At the ML-DFT-r2SCAN level, tetragonal TbCuSb<sub>2</sub> (#129) shows an electrical resistivity at 300 K of 21.4 μΩ-cm. According to ML-DFT-r2SCAN, cubic LaGa<sub>3</sub> (#221) has an electrical resistivity at 300 K of 28.2 μΩ-cm. According to ML-DFT-r2SCAN, rhombohedral Ir<sub>6</sub>OBi (#155) has an electrical resistivity at 300 K of 58 μΩ-cm. According to ML-DFT-r2SCAN, Ta6MnNbN4 (P-6m2) has an electrical resistivity at 300 K of 48 μΩ-cm. According to ML-PBEsol + SOC, rhombohedral Hf<sub>3</sub>Zn<sub>2</sub>Rh<sub>3</sub>Au<sub>4</sub> (#148) has an electrical resistivity at 300 K of 52 μΩ-cm. According to ML-DFT-r2SCAN, tetragonal BaU<sub>3</sub>Sn<sub>6</sub>Pt<sub>5</sub> (#99) has an electrical resistivity at 300 K of 90 μΩ-cm. At the ML-DFT-r2SCAN level, SmCu2Si3Os3 (#223) shows an electrical resistivity at 300 K of 48 μΩ-cm. According to ML-DFT-PBEsol, Zr5MnGe3C3 (R-3m) has an electrical resistivity at 300 K of 49 μΩ-cm. According to ML-DFT-r2SCAN, monoclinic Sc<sub>2</sub>MnSi<sub>2</sub> (#12) has an electrical resistivity at 300 K of 107 μΩ-cm. According to ML-DFT-r2SCAN, cubic Ni<sub>3</sub>SiC (#221) has an electrical resistivity at 300 K of 41.3 μΩ-cm. At the ML-DFT-PBEsol level, monoclinic SnIrS<sub>4</sub> (#12) shows an electrical resistivity at 300 K of 95 μΩ-cm. According to ML-DFT-r2SCAN, hexagonal MnHf<sub>4</sub>N<sub>3</sub> (#194) has an electrical resistivity at 300 K of 59 μΩ-cm. According to ML-DFT-r2SCAN, rhombohedral Sc<sub>3</sub>CCl<sub>3</sub> (#166) has an electrical resistivity at 300 K of 84 μΩ-cm. At the ML-DFT-r2SCAN level, Zr2ScFe5N4 (P63/mmc) shows an electrical resistivity at 300 K of 81 μΩ-cm. At the ML-DFT-r2SCAN level, Y3AuO (Pnma) shows an electrical resistivity at 300 K of 83 μΩ-cm. At the ML-DFT-r2SCAN level, L12 cerium trialuminide shows an electrical resistivity at 300 K of 15.0 μΩ-cm. At the ML-DFT-r2SCAN level, tetragonal Hf<sub>3</sub>Co<sub>3</sub>Si<sub>3</sub>Ni<sub>2</sub>Pt<sub>5</sub> (#99) shows an electrical resistivity at 300 K of 36.1 μΩ-cm. According to ML-DFT-r2SCAN, tetragonal YIr<sub>4</sub>Sn<sub>6</sub> (#121) has an electrical resistivity at 300 K of 68 μΩ-cm. At the ML-DFT-r2SCAN level, tetragonal PmMgSn (#139) shows an electrical resistivity at 300 K of 36.5 μΩ-cm. According to ML-DFT-PBEsol, cubic LiTiPd<sub>6</sub> (#225) has an electrical resistivity at 300 K of 19.5 μΩ-cm. At the ML-PBEsol + SOC level, cubic SrCaPdAu (#216) shows an electrical resistivity at 300 K of 13.4 μΩ-cm. According to ML-DFT-r2SCAN, monoclinic Fe<sub>2</sub>Si<sub>3</sub>Ni<sub>13</sub>Pd<sub>6</sub> (#8) has an electrical resistivity at 300 K of 15.3 μΩ-cm. At the ML-DFT-r2SCAN level, rhombohedral Sc<sub>2</sub>SiSe (#166) shows an electrical resistivity at 300 K of 21.5 μΩ-cm. At the ML-DFT-r2SCAN level, tetragonal W<sub>2</sub>Ir<sub>7</sub>Tl (#139) shows an electrical resistivity at 300 K of 23.2 μΩ-cm.